Neural-network predictions for known or invented materials (not first-principles results)

[an ML model of a dielectric-dependent hybrid + SOC] junction between PbSn0.25Hf0.75O3 and SrSnO3, pseudomorphic on PbSnO3(001) (remark: this method failed a lab check): Ec(SrSnO3) - Ec(PbHf0.75Sn0.25O3) = -0.60 eV
[ML-HSE06 + SOC] junction between Ge0.75Si0.25 and Al0.5625Ga0.4375As0.9375P0.0625, pseudomorphic on Ge(110) (remark: this method failed a lab check): Ec(Al0.5625Ga0.4375As0.9375P0.0625) - Ec(Si0.25Ge0.75) = 0.29 eV